# Approximate values from a learned model for real and hypothetical materials (not simulated directly)

- B3LuO6 (Cmc21): ML-hybrid DFT (HSE06) static relative permittivity 9.1
- Ca3Be3B4O12 (P3m1): ML-DFT (r2SCAN) CBM effective mass 0.72 m_0
- TiWS4 (P-6m2), antisite S on the W sublattice: ML-DD-RSH-CAM (remark: further charges may be stable) acceptor level (0/−) above E_v 0.63 eV
- Ba21Sr8Ca3Te28S4 (P-4m2): ML-r2SCAN+rVV10 ΔH_f -2.07 eV atom⁻¹